Calculated results with some random noise added

monoclinic HfO2, Si occupying one Hf site in the first coordination shell of Ta at a site normally held by Hf | approximate HSE06 (remark: some electrons of Si_Hf–Ta_Hf(-3) may be the host's own; some electrons of Si_Hf(-2) may be the host's own) | binding energy of the pair in charge state -3 -0.48 eV
CuAu-I ordered InGaAs2, nearest-neighbor pair of a missing In atom and substitutional Si on the Ga sublattice, an ordered alloy | approximate HSE06 (remark: Si_Ga–v_In(-1) can rearrange into a lower defect; Si_Ga–v_In can rearrange into a lower defect; v_In can rearrange into a lower defect) | binding energy for E_F pinned at mid-gap 0.33 eV
B4 ZnO, nearest-neighbor pair of a Sn_Zn substitution and Si in place of one Zn atom | approximate HSE06 | charge-neutral pair binding energy -0.07 eV
anatase TiO2, substitutional magnesium on the titanium sublattice beside substitutional fluorine on the oxygen sublattice | approximate HSE06 (remark: the host may rearrange around F_O–Mg_Ti(+1); the host may rearrange around Mg_Ti(+2)) | pair binding energy for a Fermi level at the host's own trapped hole's level -0.18 eV